Values estimated by a neural network for real and hypothetical materials (not first-principles results):

Hf60Si23B17 glass by ML-r2SCAN meta-GGA (remark: a learned potential made the glass) → formation energy per atom -0.43 eV atom⁻¹